Surrogate-model predictions for known or invented materials (not first-principles results)

compound; symmetry; system; functional; constant-volume volumetric heat capacity ρc_v [MJ/(m³ K)]
triclinic MnYSrS4; P-1, no. 2; evaluated at temperature T = 300 K; ML-r²SCAN+rVV10; 1.7
trigonal RhBaK6I11; P-3m1, no. 164; evaluated at temperature T = 300 K; ML-r²SCAN+rVV10; 1.0
triclinic RbBa2HV2O8; P-1, no. 2; evaluated at temperature T = 300 K; ML-r²SCAN; 1.9
triclinic V3HfO8; P-1, no. 2; evaluated at temperature T = 300 K; ML-r²SCAN+U; 2.8
monoclinic V2MnSr2O8; C2/m, no. 12; evaluated at temperature T = 300 K; ML-r²SCAN+U; 2.2
GeNb2O6; R3m; at 300 K; ML-r²SCAN; 2.3
cubic rubidium magnesium trifluoride; Pm-3m, no. 221; evaluated at temperature T = 300 K; ML-r²SCAN; 2.7
ZnSbF5; P21/c; at 300 K; ML-r²SCAN; 2.6